Surrogate-model predictions

With surrogate r2SCAN+rVV10, we obtain for tetragonal VNi3 (101) with a bcc Cr (100) overlayer a W_sep of 4.45 J/m^2. With surrogate r2SCAN+rVV10, we obtain for δ-Ni2Si (100) with a fcc Cu (100) overlayer a W_sep of 3.67 J/m^2. Calculations on Na (110) on top of ZrSi2 (001) with surrogate r2SCAN+rVV10 (remark: this method has passed no lab check, and failed one on pairs that react) yield a W_sep of 1.05 J/m^2. Calculations on hexagonal Nb5N6 (10-10) with a cubic HfRu (100) overlayer with surrogate r2SCAN+rVV10 yield a W_sep of 4.12 J/m^2. Calculations on α-CdP2 (110) with a delafossite PtCoO2 (0001) overlayer with surrogate r2SCAN+rVV10 (remark: this method failed a lab check: work of separation) yield a W_sep of 3.6 J/m^2. Calculations on cubic K2PtCl6 (111) with a trigonal CaO2H2 (0001) overlayer with surrogate r2SCAN+rVV10 yield a W_sep of 0.39 J/m^2. With surrogate r2SCAN+rVV10, we obtain for tetragonal CuInSe2 (110) with a tetragonal Co2B (101) overlayer (remark: this method failed a lab check: work of separation) a W_sep of 1.73 J/m^2. With surrogate r2SCAN+rVV10, we obtain for Cmce CoGe2(110) on Pnnm FeSe2(010) (remark: this method failed a lab check: work of separation) a W_sep of 1.51 J/m^2. Calculations on orthorhombic PdSi (011) with a fcc Au (100) overlayer with surrogate r2SCAN+rVV10 yield a W_sep of 2.49 J/m^2. Calculations on rhombohedral NiS (02-21) with a hexagonal TaS2 (0001) overlayer with surrogate r2SCAN+rVV10 yield a W_sep of 0.63 J/m^2. Calculations on tetragonal AlGaAs2 (001) [zincblende (100)] with a 1:2 ordered perovskite Ba3MgNb2O9 (01-11) overlayer with surrogate r2SCAN+rVV10 yield a W_sep of 1.2 J/m^2. With surrogate r2SCAN+rVV10, we obtain for 1T-PtTe2 (0001) with a cubic VN (100) overlayer a W_sep of 0.79 J/m^2. Calculations on Rh (111) on top of C-ended WC (0001) with surrogate r2SCAN+rVV10 (remark: this method has passed no lab check, and failed one on pairs that react) yield a W_sep of 5.58 J/m^2. With surrogate r2SCAN+rVV10, we obtain for L10 NbIr (100) with a TiSi2 (001) (Fddd) overlayer a W_sep of 4.8 J/m^2. Calculations on Y (0001) on top of B-ended ZrB2 (0001) with surrogate r2SCAN+rVV10 (remark: this method has passed no lab check, and failed one on pairs that react) yield a W_sep of 5.33 J/m^2. With surrogate r2SCAN+rVV10, we obtain for Pm-3m Ti3InN(110) on C2/m Ga2O3(100) (remark: this method failed a lab check: work of separation) a W_sep of 2.62 J/m^2.